Output of a DFT surrogate for real and hypothetical materials (not simulated directly).

Q: What does ML-DFT (r2SCAN) give for a-Al2O3 covered by Tc3Pt (remark: a learned potential made the glass; this method failed a lab check)?
A: The effective work function is 4.5 eV.

Task: estimate the ML-r2SCAN+U result for Nb2WO6 (Pc).
Answer: bulk modulus 197 GPa

Task: estimate the ML-DFT (r2SCAN) result for Ta4IrP (Cccm).
Answer: bulk modulus 250 GPa

Q: What does ML-HSE06 + spin-orbit coupling give for the junction between MgSSe (81.25% Se) and Cd0.625Mg0.375Se0.9375Te0.0625 grown on InP(001) (remark: this method failed a lab check)?
A: The hole barrier from the first layer into the second is -0.9 eV.

Task: estimate the ML-r2SCAN+D3 result for amorphous Ge24As12Te64 (remark: a learned potential made the glass).
Answer: predicted gap without tail states 1.0 eV

Task: estimate the ML-r2SCAN with HSE06 band edges result for an ErZn12/GaN (000-1) stack (remark: this method failed a lab check; 4f levels left out).
Answer: electron barrier 1.3 eV

Q: What does ML-r2SCAN+rVV10 give for Ccce AuSn4(010) on P41212 SiO2(001) (remark: this method failed a lab check)?
A: The work of separation is 1.2 J/m².

Task: estimate the ML-DFT (r2SCAN) result for a single rhodium impurity atom in V (vanadium) (Im-3m).
Answer: heat of solution from its element -1.7 eV

Task: estimate the ML-DFT (r2SCAN) result for SrCaHf4As6O25 (P21).
Answer: predicted band gap 4.8 eV

Task: estimate the ML-r2SCAN+rVV10 result for BaCa3Ag4Te4F4 (P-1).
Answer: predicted band gap 1.8 eV

Task: estimate the ML-r2SCAN+rVV10 with HSE06 band edges result for a film of InN (11-20) (P63mc) on MgAs4 (101) (P41212).
Answer: valence offset (film less substrate) -0.9 eV

Q: What does ML-r2SCAN+rVV10 give for amorphous Ta75Sc25 oxide (remark: a learned potential made the glass)?
A: The Young's modulus is 100 GPa.

Task: estimate the ML-r2SCAN+rVV10 result for monolayer ZrS3 on Sb(01-12).
Answer: unrelaxed work of separation 0.3 J/m²

Task: estimate the ML-DFT (r2SCAN) result for Ti2Mn2Be4Cd3Pd5 (P-3m1).
Answer: bulk modulus 121 GPa

Task: estimate the ML-DFT (r2SCAN) result for a WB2/AlSb (110) stack.
Answer: interface energy 1.5 J/m²

Task: estimate the ML-r2SCAN with HSE06 band edges result for a LaPd5/AlP (110) stack (remark: this method failed a lab check).
Answer: electron barrier 0.9 eV

Task: estimate the ML-r2SCAN+rVV10 with HSE06 band edges result for monolayer WSi2N4 on ZrSiS (remark: this method failed a lab check).
Answer: electron barrier 1.9 eV

Q: What does ML-r2SCAN+rVV10 give for the (010) surface of TlInP2S2 (Amm2) (from the bulk band edges)?
A: The ionization potential is 5.0 eV.

Task: estimate the ML-r2SCAN+rVV10 with HSE06 band edges result for monolayer SnSe in contact with PdBi2 (remark: this method failed a lab check).
Answer: electron barrier 0.6 eV

Q: What does ML-hybrid DFT (HSE06) give for Mn4Zn16Se5N15 (P21/c)?
A: The predicted band gap is 0.2 eV.

Task: estimate the ML-DFT (r2SCAN) result for K2BeC6H3 (P-3c1).
Answer: shear modulus 44 GPa

Task: estimate the ML-DFT (r2SCAN) result for CaZrSn2O7 (P-1).
Answer: mean electron effective mass 0.4 electron masses

Task: estimate the ML-DFT (r2SCAN) result for AgIrGaMg (F-43m).
Answer: plasma frequency 6.9 eV

Q: What does ML-r2SCAN+rVV10 give for Fr2In2As2O (C2/m)?
A: The hole mass is 1.0 m_e.

Q: What does ML-r2SCAN, quasi-harmonic to first order give for Cu2WO5 (Pnnm)?
A: The mean linear thermal expansion at 300 K by r2SCAN is 10 10⁻⁶/K.

Q: What does ML-r2SCAN with HSE06 band edges give for Sr at the In position in In7BN8 (Cm) (defect formation energy minimized over growth conditions) (remark: further charges may be stable)?
A: The formation energy with Fermi level in mid gap is 2.6 eV.

Q: What does ML-DFT (r2SCAN) give for the (021) Ta3TiGe5 surface (C2)?
A: The surface energy is 1.7 J/m².

Q: What does ML-DFT (r2SCAN) give for Ti2O3(TeO3) (P21)?
A: The predicted band gap is 2.7 eV.

Task: estimate the ML-DFT (r2SCAN) result for the (10-11) Sr2BiTiO6 surface (R-3).
Answer: surface energy 0.7 J/m²

Task: estimate the ML-DFT (r2SCAN) result for IrZn4Pt3 (P21/c).
Answer: formation energy -0.5 eV per atom

Task: estimate the ML-hybrid DFT (HSE06) result for MgV3As2O10 (P1).
Answer: electronic permittivity 4.2

Q: What does ML-r2SCAN, quasi-harmonic to first order give for Na8As2S (P1)?
A: The mean linear thermal expansion at 300 K by r2SCAN is 34 10⁻⁶/K.